# Surrogate-model predictions for materials that may not exist (not calculations)

Within ML-DFT (r2SCAN), Ni3Ir deposited on a-HfO2 (remark: a learned potential made the glass) is found to have a work per unit area to separate the interface without relaxation of 2.1 J/m2.